# Neural-network predictions for known or invented materials

CdCu₂SiS₄ [I4̄2d, tetragonal] / ML-r2SCANh (remark: without LO-TO splitting) / ω_max(Γ) 517 cm^-1
Ra₃CaHf₄O₁₂ [Pm, monoclinic] / ML-r2SCAN (remark: without LO-TO splitting) / ω_max(Γ) 782 cm^-1
ScAlTiO₅ [C2/c, monoclinic] / ML-r2SCAN (remark: without LO-TO splitting) / ω_max(Γ) 851 cm^-1
Gd₂BiIrO₈ [P1̄, triclinic] / ML-r2SCAN (remark: without LO-TO splitting) / ω_max(Γ) 719 cm^-1